1. Sr5Si3Mo2Ir3O26 [P-1]: ML-r2SCAN linear pressure coefficient of E$_{g}$ -9 meV/GPa
2. Ra$_{3}$SiO$_{5}$ [P-43m, no. 215]: ML-r2SCAN linear pressure coefficient of E$_{g}$ 41 meV/GPa
3. GaGe$_{2}$Si$_{4}$As [R3m, no. 160]: ML-r2SCAN linear pressure coefficient of E$_{g}$ -13 meV/GPa
4. Sr$_{4}$Ca$_{3}$InGeP$_{7}$ [P-43n, no. 218]: ML-r²SCAN+rVV10 linear pressure coefficient of E$_{g}$ -2 meV/GPa
5. BiRh$_{2}$AlO$_{6}$ [Imm2, no. 44]: ML-r2SCAN linear pressure coefficient of E$_{g}$ 6 meV/GPa
6. Na$_{2}$Mg$_{2}$MoH$_{8}$ [Pbam, no. 55]: ML-r2SCAN linear pressure coefficient of E$_{g}$ 18 meV/GPa
7. K4CdP2 [R-3m]: ML-r²SCAN+rVV10 linear pressure coefficient of E$_{g}$ 107 meV/GPa
8. K$_{4}$GeO$_{3}$ [P-1, no. 2]: ML-r²SCAN+U+rVV10 linear pressure coefficient of E$_{g}$ 65 meV/GPa
9. SrZrSnO$_{6}$ [P312, no. 149]: ML-r2SCAN linear pressure coefficient of E$_{g}$ 8 meV/GPa
10. Ga$_{2}$AlCrO$_{6}$ [R3, no. 146]: ML-r²SCAN+U linear pressure coefficient of E$_{g}$ 14 meV/GPa
11. Na4Be3(PO4)3Br [P21/m]: ML-r2SCAN linear pressure coefficient of E$_{g}$ 86 meV/GPa
12. CaYRu$_{2}$O$_{8}$ [I-4, no. 82]: ML-r²SCAN+U linear pressure coefficient of E$_{g}$ -4 meV/GPa
13. copper pyrophosphate [C2/c, no. 15]: ML-r2SCAN linear pressure coefficient of E$_{g}$ -25 meV/GPa
14. MnCo2(AsO4)2 [P-1]: ML-r²SCAN+U linear pressure coefficient of E$_{g}$ -8 meV/GPa
15. Gd4Zr3O12 [P-1]: ML-r2SCAN linear pressure coefficient of E$_{g}$ 5 meV/GPa
16. GeMn8O16 [P-1]: ML-r²SCAN+U linear pressure coefficient of E$_{g}$ -3 meV/GPa
17. CaMnAl$_{2}$S$_{6}$ [C2, no. 5]: ML-r²SCAN+rVV10 linear pressure coefficient of E$_{g}$ 16 meV/GPa
18. BaCuGeO6 [C2]: ML-r2SCAN linear pressure coefficient of E$_{g}$ -9 meV/GPa
19. BaTbCuO$_{2}$(BO$_{3}$) [P4bm, no. 100]: ML-r2SCAN (remark: 4f levels left out) linear pressure coefficient of E$_{g}$ 6 meV/GPa
20. Ba$_{3}$TiO$_{5}$ [Amm2, no. 38]: ML-r2SCAN linear pressure coefficient of E$_{g}$ -14 meV/GPa
21. Ag$_{3}$Ca$_{2}$Al$_{3}$Te$_{8}$ [P-4, no. 81]: ML-r²SCAN+rVV10 linear pressure coefficient of E$_{g}$ 36 meV/GPa
22. C$_{13}$H$_{13}$BaN$_{2}$O$_{2}$Se [P-1, no. 2]: ML-r²SCAN+rVV10 linear pressure coefficient of E$_{g}$ -58 meV/GPa
23. SrLaNiSe3 [Cmcm]: ML-r2SCAN linear pressure coefficient of E$_{g}$ -21 meV/GPa
24. Ba6Ta3Ag3PtO20 [P212121]: ML-r2SCAN linear pressure coefficient of E$_{g}$ 10 meV/GPa
25. Cs$_{3}$La$_{3}$In$_{2}$Ag$_{6}$Se$_{10}$ [I4/mmm, no. 139]: ML-r2SCAN linear pressure coefficient of E$_{g}$ -35 meV/GPa
26. BaMnSb$_{2}$O$_{8}$ [C2/m, no. 12]: ML-r²SCAN+U linear pressure coefficient of E$_{g}$ 43 meV/GPa
27. strontium metaphosphate [P2$_{1}$/c, no. 14]: ML-r2SCAN linear pressure coefficient of E$_{g}$ 72 meV/GPa
28. CsNaBr2 [P4/nmm]: ML-r²SCAN+rVV10 linear pressure coefficient of E$_{g}$ 165 meV/GPa
29. CaGd$_{2}$O$_{4}$ [Cmcm, no. 63]: ML-r2SCAN linear pressure coefficient of E$_{g}$ -29 meV/GPa
30. Tl4CoO4 [P-1]: ML-r²SCAN+U linear pressure coefficient of E$_{g}$ -80 meV/GPa
31. C$_{8}$N$_{4}$S$_{3}$ [Cc, no. 9]: ML-r²SCAN+rVV10 linear pressure coefficient of E$_{g}$ -117 meV/GPa